{"formula": "InP/Zn0.4375Cd0.5625Se on GaP(001)", "xc": "ML-HSE06+SOC", "remark": "this method failed a lab check", "ΔEc (Zn0.4375Cd0.5625Se relative to InP) [eV]": -0.10}
{"formula": "interface of Al0.1875Ga0.8125As with Zn0.5625Mg0.4375S0.75Se0.25 on a (110) Cd0.625Mg0.375S substrate", "xc": "ML-HSE06+SOC", "remark": "this method failed a lab check", "ΔEc (Zn0.5625Mg0.4375S0.75Se0.25 relative to Al0.1875Ga0.8125As) [eV]": 0.22}
{"formula": "interface of AlP0.25Sb0.75 with MgS0.5Se0.1875Te0.3125 on a (110) Ge substrate", "xc": "ML-HSE06+SOC", "remark": "this method failed a lab check", "ΔEc (MgS0.5Se0.1875Te0.3125 relative to AlP0.25Sb0.75) [eV]": 0.34}
{"formula": "interface of GaAs0.6875Sb0.3125 with Al0.6875Ga0.3125As0.6875Sb0.3125 on a (110) In0.5Ga0.5As substrate", "xc": "ML-HSE06+SOC", "remark": "this method failed a lab check", "ΔEc (Al0.6875Ga0.3125As0.6875Sb0.3125 relative to GaAs0.6875Sb0.3125) [eV]": 0.65}
{"formula": "interface of InAs0.25P0.75 with In0.6875Al0.125Ga0.1875As0.5P0.5 on a (001) InP substrate", "xc": "ML-HSE06+SOC", "remark": "this method failed a lab check", "ΔEc (In0.6875Al0.125Ga0.1875As0.5P0.5 relative to InAs0.25P0.75) [eV]": 0.10}
{"formula": "interface of GaAs0.875P0.125 with In0.8125Al0.1875As0.75P0.25 on a (110) GaAs substrate", "xc": "ML-HSE06+SOC", "remark": "this method failed a lab check", "ΔEc (In0.8125Al0.1875As0.75P0.25 relative to GaAs0.875P0.125) [eV]": -0.23}
{"formula": "interface of AlAs0.75Sb0.25 with In0.625Ga0.375As on a (110) InP substrate", "xc": "ML-HSE06+SOC", "remark": "this method failed a lab check", "ΔEc (In0.625Ga0.375As relative to AlAs0.75Sb0.25) [eV]": -0.86}
{"formula": "interface of Zn0.9375Cd0.0625S0.125Te0.875 with GaAs0.8125P0.1875 on a (001) GaSb substrate", "xc": "ML-HSE06+SOC", "remark": "this method failed a lab check", "ΔEc (GaAs0.8125P0.1875 relative to Zn0.9375Cd0.0625S0.125Te0.875) [eV]": -0.96}
{"formula": "interface of In0.5625Al0.125Ga0.3125P with Al0.3125Ga0.6875As on a (001) InP substrate", "xc": "ML-HSE06+SOC", "remark": "this method failed a lab check", "ΔEc (Al0.3125Ga0.6875As relative to In0.5625Al0.125Ga0.3125P) [eV]": -0.06}
{"formula": "interface of In0.375Ga0.625As with In0.4375Al0.1875Ga0.375As on a (001) InP substrate", "xc": "ML-HSE06+SOC", "remark": "this method failed a lab check", "ΔEc (In0.4375Al0.1875Ga0.375As relative to In0.375Ga0.625As) [eV]": 0.20}
{"formula": "interface of In0.5Al0.5P with In0.25Ga0.75As on a (001) GaAs substrate", "xc": "ML-HSE06+SOC", "remark": "this method failed a lab check", "ΔEc (In0.25Ga0.75As relative to In0.5Al0.5P) [eV]": -0.38}
{"formula": "interface of GaAs0.75Sb0.25 with In0.125Ga0.875As on a (001) InP substrate", "xc": "ML-HSE06+SOC", "remark": "this method failed a lab check", "ΔEc (In0.125Ga0.875As relative to GaAs0.75Sb0.25) [eV]": -0.14}
{"formula": "interface of In0.8125Al0.1875P with GaAs on a (110) Ge substrate", "xc": "ML-HSE06+SOC", "remark": "this method failed a lab check", "ΔEc (GaAs relative to In0.8125Al0.1875P) [eV]": -0.10}
{"formula": "interface of In0.25Ga0.75As0.3125Sb0.6875 with In0.9375Ga0.0625As on a (001) InAs substrate", "xc": "ML-HSE06+SOC", "remark": "this method failed a lab check", "ΔEc (In0.9375Ga0.0625As relative to In0.25Ga0.75As0.3125Sb0.6875) [eV]": -0.51}
{"formula": "interface of Al0.4375Ga0.5625As with Al0.25Ga0.75As0.625Sb0.375 on a (001) AlAs0.4375P0.5625 substrate", "xc": "ML-HSE06+SOC", "remark": "this method failed a lab check", "ΔEc (Al0.25Ga0.75As0.625Sb0.375 relative to Al0.4375Ga0.5625As) [eV]": -0.10}
{"formula": "interface of In0.625Ga0.375As with Al0.8125Ga0.1875As on a (110) GaP0.8125Sb0.1875 substrate", "xc": "ML-HSE06+SOC", "remark": "this method failed a lab check", "ΔEc (Al0.8125Ga0.1875As relative to In0.625Ga0.375As) [eV]": 0.46}
{"formula": "interface of Hg0.625Zn0.375Se0.0625Te0.9375 with Al0.1875Ga0.8125Sb on a (001) GaSb substrate", "xc": "ML-HSE06+SOC", "remark": "this method failed a lab check", "ΔEc (Al0.1875Ga0.8125Sb relative to Hg0.625Zn0.375Se0.0625Te0.9375) [eV]": 0.60}
{"formula": "interface of In0.0625Al0.6875Ga0.25N with In0.1875Al0.4375Ga0.375N on a (0001) GaN substrate", "xc": "ML-HSE06+SOC", "remark": "this method failed a lab check", "ΔEc (In0.1875Al0.4375Ga0.375N relative to In0.0625Al0.6875Ga0.25N) [eV]": -0.67}
{"formula": "interface of In0.0625Ga0.9375As with In0.0625Ga0.9375As0.3125Sb0.6875 on a (001) In0.6875Ga0.3125As substrate", "xc": "ML-HSE06+SOC", "remark": "this method failed a lab check", "ΔEc (In0.0625Ga0.9375As0.3125Sb0.6875 relative to In0.0625Ga0.9375As) [eV]": 0.39}
{"formula": "interface of GaAs0.25Sb0.75 with AlAs0.1875Sb0.8125 on a (001) In0.5Ga0.5As substrate", "xc": "ML-HSE06+SOC", "remark": "this method failed a lab check", "ΔEc (AlAs0.1875Sb0.8125 relative to GaAs0.25Sb0.75) [eV]": 0.14}
{"formula": "interface of InAs0.375P0.625 with In0.375Al0.625As on a (110) GaSb substrate", "xc": "ML-HSE06+SOC", "remark": "this method failed a lab check", "ΔEc (In0.375Al0.625As relative to InAs0.375P0.625) [eV]": 0.38}
{"formula": "interface of Al0.0625Ga0.9375N with ZnO on a (0001) GaN substrate", "xc": "ML-HSE06+SOC", "remark": "this method failed a lab check", "ΔEc (ZnO relative to Al0.0625Ga0.9375N) [eV]": -0.46}
{"formula": "interface of In0.125Al0.625Ga0.25As0.5Sb0.5 with Zn0.5Cd0.5Se on a (001) GaSb substrate", "xc": "ML-HSE06+SOC", "remark": "this method failed a lab check", "ΔEc (Zn0.5Cd0.5Se relative to In0.125Al0.625Ga0.25As0.5Sb0.5) [eV]": -0.66}
{"formula": "interface of Ge with Si0.125Ge0.875 on a (110) GaAs substrate", "xc": "ML-HSE06+SOC", "remark": "this method failed a lab check", "ΔEc (Si0.125Ge0.875 relative to Ge) [eV]": -0.01}
{"formula": "interface of Si0.75Ge0.125Sn0.125 with Si0.96875Sn0.03125 on a (001) Si0.5Ge0.5 substrate", "xc": "ML-HSE06+SOC", "remark": "this method failed a lab check", "ΔEc (Si0.96875Sn0.03125 relative to Si0.75Ge0.125Sn0.125) [eV]": -0.25}
{"formula": "interface of AlN with In0.3125Al0.1875Ga0.5N on a (0001) Al0.0625Ga0.9375N substrate", "xc": "ML-HSE06+SOC", "remark": "this method failed a lab check", "ΔEc (In0.3125Al0.1875Ga0.5N relative to AlN) [eV]": -1.58}
{"formula": "interface of Al0.3125Ga0.6875As with In0.875Ga0.125As on a (001) GaAs0.875Sb0.125 substrate", "xc": "ML-HSE06+SOC", "remark": "this method failed a lab check", "ΔEc (In0.875Ga0.125As relative to Al0.3125Ga0.6875As) [eV]": -0.80}
{"formula": "interface of Zn0.25Cd0.75Se with Hg0.5625Cd0.4375Se on a (001) Zn0.125Cd0.875Se substrate", "xc": "ML-HSE06+SOC", "remark": "this method failed a lab check", "ΔEc (Hg0.5625Cd0.4375Se relative to Zn0.25Cd0.75Se) [eV]": -0.80}
{"formula": "interface of InAs0.875Sb0.125 with In0.6875Ga0.3125As0.6875Sb0.3125 on a (001) GaSb substrate", "xc": "ML-HSE06+SOC", "remark": "this method failed a lab check", "ΔEc (In0.6875Ga0.3125As0.6875Sb0.3125 relative to InAs0.875Sb0.125) [eV]": 0.14}
{"formula": "interface of MgS with In0.5625Ga0.4375As on a (110) Ge substrate", "xc": "ML-HSE06+SOC", "remark": "this method failed a lab check", "ΔEc (In0.5625Ga0.4375As relative to MgS) [eV]": -0.92}
{"formula": "interface of CdSe with Zn0.3125Mg0.6875Te on a (110) MgSe0.1875Te0.8125 substrate", "xc": "ML-HSE06+SOC", "remark": "this method failed a lab check", "ΔEc (Zn0.3125Mg0.6875Te relative to CdSe) [eV]": 1.62}
{"formula": "interface of GaAs0.125Sb0.875 with In0.125Al0.875Sb on a (001) GaSb substrate", "xc": "ML-HSE06+SOC", "remark": "this method failed a lab check", "ΔEc (In0.125Al0.875Sb relative to GaAs0.125Sb0.875) [eV]": 0.60}